Estimates for ideal, clean interfaces

Calculations on NdCd(110) [Pm-3m] with a NbP(001) [I4₁md] overlayer with surrogate r2SCAN+rVV10 yield a work of interfacial separation of 2.99 J m⁻².

Calculations on Pm-3m MgPd(110) on Fm-3m VN(100) with surrogate r2SCAN+rVV10 yield a work of interfacial separation of 1.61 J m⁻².

Calculations on Dy₂O₂Te(101) [I4/mmm] with a WC(11-20) [P-6m2] overlayer with surrogate r2SCAN+rVV10 (remark: this method failed a lab check: work of separation) yield a work of interfacial separation of 1.77 J m⁻².

With surrogate r2SCAN+rVV10, we obtain for Pm-3m BaSnO3(110) on P21/m TiS3(001) a work of interfacial separation of 0.42 J m⁻².

Calculations on I4/mmm Pt2Si(112) on P63/mmc Ti2GaC(0001) with surrogate r2SCAN+rVV10 yield a work of interfacial separation of 4.79 J m⁻².

With surrogate r2SCAN+rVV10, we obtain for La(100) [Fm-3m] with a Fe₃Al₂Si₄(021) [Cmcm] overlayer a work of interfacial separation of 3.03 J m⁻².

With surrogate r2SCAN+rVV10, we obtain for Pm-3m TmIn3(111) on Pm-3m HfRu(100) a work of interfacial separation of 3.44 J m⁻².

With surrogate r2SCAN+rVV10, we obtain for TlBiTe₂(0001) [R-3m] with an YSi₂(103) [I4₁/amd] overlayer (remark: this method failed a lab check: work of separation) a work of interfacial separation of 0.42 J m⁻².

With surrogate r2SCAN+rVV10, we obtain for Zr₃Si(100) [P4₂/n] with a TiGa₃(001) [I4/mmm] overlayer a work of interfacial separation of 3.27 J m⁻².

With surrogate r2SCAN+rVV10, we obtain for LaZn(110) [Pm-3m] with a Nb₃Si₂(100) [P4/mbm] overlayer a work of interfacial separation of 2.87 J m⁻².

With surrogate r2SCAN+rVV10, we obtain for HgCdTe₂(112) [P-4m2] [zincblende (110)] with a Ta(110) [Im-3m] overlayer (remark: this method failed a lab check: work of separation) a work of interfacial separation of 2.16 J m⁻².

With surrogate r2SCAN+rVV10, we obtain for the interface between CuPd(110) and Ti₂N(110) (anti-rutile type) (remark: this method has passed no lab check, and failed one on pairs that react) a work of separation (WoS) of 3.66 J m⁻².

With surrogate r2SCAN+rVV10, we obtain for BeTe(110) [F-43m] with a SrZrO₃(010) [Pnma] overlayer a work of interfacial separation of 1.08 J m⁻².

With surrogate r2SCAN+rVV10, we obtain for Pm-3m SrHg(100) on I4/m Hf5Te4(110) a work of interfacial separation of 1.12 J m⁻².

With surrogate r2SCAN+rVV10, we obtain for Fm-3m Cs2PtCl6(100) on C2221 Y3TaO7(010) a work of interfacial separation of 0.56 J m⁻².

Calculations on YOF(0001) [R-3m] with a Bi₂Ti₄O₁₁(20-1) [C2/c] overlayer with surrogate r2SCAN+rVV10 yield a work of interfacial separation of 0.47 J m⁻².